Estimated by a model fitted to DFT

ML-estimated r²SCAN+rVV10 predicts that a face-centered cubic actinium(111)/CaFe2O4-type strontium yttrium oxide (100) junction (remark: this method failed a lab check: work of separation) has a separation work of 1.22 J/m^2.